Estimated by a model fitted to DFT

[estimated HSE06 hybrid DFT] Si2N2O in Cmc21, O on N's site next to Si on N's site: binding energy (positive if they attract) (O_N(-3) + Si_N(-1) → O_N–Si_N(-4)) = -0.6 eV
[ML-predicted HSE06 hybrid DFT] GaAs, hydrogen-iodine pair (Hᵢ–I_As): binding energy (positive if they attract) (between neutral defects) = 1.95 eV
[estimated HSE06 hybrid DFT] monoclinic ZrO₂ in P2₁/c, cobalt-vacancy pair (Coᵢ–V_O): binding energy (positive if they attract) (between neutral defects) = 0.98 eV
[surrogate HSE06 hybrid DFT] wurtzite GaN in P63mc, P on Ga's site next to interstitial Ga: binding energy (positive if they attract) (P_Ga(+2) + Ga_i(+1) → P_Ga–Ga_i(+3)) = 0.25 eV
[estimated HSE06 hybrid DFT] ordered Hf₀.₅Zr₀.₅O₂ in Pc, tungsten-titanium pair (W_Hf–Ti_Zr), an ordered alloy: binding energy (positive if they attract) (between neutral defects) = 0.13 eV
[ML-estimated HSE06 hybrid DFT] rutile GeO2 in P42/mnm, As on Ge's site next to interstitial Cl: binding energy (positive if they attract) (between neutral defects) = 2.13 eV
[estimated HSE06 hybrid DFT] monoclinic HfO2 in P21/c, Si on O's site next to interstitial vanadium (V, which isn't a vacancy): binding energy (positive if they attract) (between neutral defects) = 2.73 eV
[estimated HSE06 hybrid DFT] hexagonal BN, silicon-phosphorus pair (Si_B–P_B): binding energy (positive if they attract) (P_B(0) + Si_B(0) → P_B–Si_B(0)) = 0.68 eV
[estimated HSE06 hybrid DFT] Ge, fluorine-tin pair (Fᵢ–Sn_Ge): binding energy (positive if they attract) (Sn_Ge(0) + F_i(-1) → Sn_Ge–F_i(-1)) = -0.01 eV
[ML-estimated HSE06 hybrid DFT] diamond cubic Si in Fd-3m, Se on Si's site next to interstitial H: binding energy (positive if they attract) (between neutral defects) = 1.68 eV
[estimated HSE06 hybrid DFT] InGaZnO₄ in P2/m, hydrogen-potassium pair (Hᵢ–K_Ga), an ordered alloy: binding energy (positive if they attract) (K_Ga(+1) + H_i(+1) → K_Ga–H_i(+2)) = 0.38 eV
[ML-HSE06 hybrid DFT] β-Ga2O3 in C2/m, Cd on Ga's site next to Cl on O's site: binding energy (positive if they attract) (Cd_Ga(+1) + Cl_O(+1) → Cd_Ga–Cl_O(+2)) = 0.04 eV